Estimates, from a fitted model

For each compound: ML-estimated volume per atom [Å³]; ML-estimated melting temperature T_m [kelvins]; ML-estimated bulk modulus B [GPa]
Ge3 Mg1: 20, 736, 60
Cl5 H4 Mo2 Se4 Sr6 (R-3, rhombohedral): 22, 1107, 41.7
B7 Br1 Ga3 O13: 10.6, 1234, 111
F7 Ge1 Tl3: 18.1, 701, 28.6
In1 Pd1 Y1: 22, 1579, 91
Ca0.4Ba3.6SiAs4 (P-43n, cubic): 32, 1583, 37.9
C4 Cd7 N4 Rb19 Se19 Zr19: 25, 1451, 47.8
AlI2: 40, 583, 10.5
Ba2 Cd3 K1 O6: 16.4, 1603, 86
P321 La3Ga3Al2SnO14: 13.1, 1888, 131
Fd-3m RbBaInF6: 17.2, 1230, 36.6
AlGa7P8: 20, 1645, 87
Cl3 La1 O12: 13.7, 535, 38.2
Sr0.96Na0.04Al0.6Ge3.4O8: 13.2, 1597, 100
Cl5 Hg7 In1 Se6: 27, 787, 27.5
Ba0.95Ca0.05O2: 16.4, 1535, 77
In2 Li1 O6 Ta1: 11.6, 1944, 144
H18PbC6Br4O2: 12.3, 368, 11.8
P2 Ru3 Tm1: 14.7, 2015, 206
F17 In16: 19.9, 649, 23.4
CaGd2CuO5: 13.0, 2143, 132
FeCo2CuS4: 17.0, 1276, 84
Sr5Ca2Sb5F: 31, 1610, 40.7
Fe3 Pb5 Sm2: 22, 1180, 68